* In0.625Al0.375As0.3125P0.6875/In0.125Al0.875P on In0.625Al0.375As(001): ML-HSE06 + SOC (remark: this method failed a lab check) conduction band lineup (second layer measured from the first layer) -0.24 eV